Values estimated by a neural network for known or invented materials (not simulated directly).

When the Al0.1875Ga0.8125P/Al0.375Ga0.625P heterojunction, strained to Al0.8125Ga0.1875P (001) is calculated with ML-HSE06+SOC (remark: this method failed a lab check), the valence band lineup (Al0.1875Ga0.8125P measured from Al0.375Ga0.625P) is 0.1 eV.
When the In0.1875Al0.8125N/In0.0625Al0.9375N heterojunction, strained to Cd0.25Zn0.75O (0001) is calculated with ML-HSE06+SOC (remark: this method failed a lab check), the valence band lineup (In0.1875Al0.8125N measured from In0.0625Al0.9375N) is 0.1 eV.
When the In0.1875Al0.8125As/In0.125Ga0.875As0.3125P0.6875 heterojunction, strained to InP (001) is calculated with ML-HSE06+SOC (remark: this method failed a lab check), the valence band lineup (In0.1875Al0.8125As measured from In0.125Ga0.875As0.3125P0.6875) is -0.3 eV.
We ran ML-HSE06+SOC on the In0.625Ga0.375As0.5P0.5/Al0.125Ga0.875As0.6875Sb0.3125 heterojunction, strained to GaP (110) (remark: this method failed a lab check) and found that its valence band lineup (In0.625Ga0.375As0.5P0.5 measured from Al0.125Ga0.875As0.6875Sb0.3125) is -0.5 eV.
When In0.0625Ga0.9375As0.25Sb0.75/Al0.5Ga0.5As0.8125Sb0.1875 on In0.375Al0.625As(001) is calculated with ML-HSE06+SOC (remark: this method failed a lab check), the valence band lineup (In0.0625Ga0.9375As0.25Sb0.75 measured from Al0.5Ga0.5As0.8125Sb0.1875) is 0.8 eV.
When In0.0625Al0.9375N/In0.125Al0.8125Ga0.0625N on In0.125Ga0.875N(0001) is calculated with ML-HSE06+SOC (remark: this method failed a lab check), the valence band lineup (In0.0625Al0.9375N measured from In0.125Al0.8125Ga0.0625N) is -0.1 eV.
We ran ML-HSE06+SOC on In0.4375Al0.5625P0.1875Sb0.8125/Zn0.5Mg0.5Te on AlSb(001) (remark: this method failed a lab check) and found that its valence band lineup (In0.4375Al0.5625P0.1875Sb0.8125 measured from Zn0.5Mg0.5Te) is 0.8 eV.
When the InAs/GaAs0.5625Sb0.4375 heterojunction, strained to GaAs (001) is calculated with ML-HSE06+SOC (remark: this method failed a lab check), the valence band lineup (InAs measured from GaAs0.5625Sb0.4375) is -0.2 eV.
We ran ML-HSE06+SOC on In0.5Ga0.5Sb/GaP on InAs(001) (remark: this method failed a lab check) and found that its valence band lineup (In0.5Ga0.5Sb measured from GaP) is 0.6 eV.
We ran ML-HSE06+SOC on the ZnSe0.0625Te0.9375/In0.0625Al0.9375As0.375Sb0.625 heterojunction, strained to CdS0.4375Te0.5625 (001) (remark: this method failed a lab check) and found that its valence band lineup (ZnSe0.0625Te0.9375 measured from In0.0625Al0.9375As0.375Sb0.625) is -0.2 eV.
When GaAs/Hg0.375Mg0.625Se0.8125Te0.1875 on GaSb(001) is calculated with ML-HSE06+SOC (remark: this method failed a lab check), the valence band lineup (GaAs measured from Hg0.375Mg0.625Se0.8125Te0.1875) is 1.0 eV.
We ran ML-HSE06+SOC on the GaAs0.9375P0.0625/In0.8125Ga0.1875As0.75P0.25 heterojunction, strained to GaAs (001) (remark: this method failed a lab check) and found that its valence band lineup (GaAs0.9375P0.0625 measured from In0.8125Ga0.1875As0.75P0.25) is -0.2 eV.